Machine-learning estimates, not calculations

{"compound": "monoclinic hafnium oxide", "space_group": "P21/c, monoclinic", "system": "Ti–Br defect pair (Ti(Hf)–Br(O))", "method": "ML-HSE06", "remark": "shallow levels aren't counted", "transition level ε(+3/+1) measured from the VBM [eV]": 0.82}
{"compound": "4H-silicon carbide", "system": "complex formed by vanadium at an interstitial site and H at an interstitial site", "method": "ML-predicted HSE06", "remark": "shallow levels aren't counted", "transition level ε(+1/0) measured from the VBM [eV]": 2.09}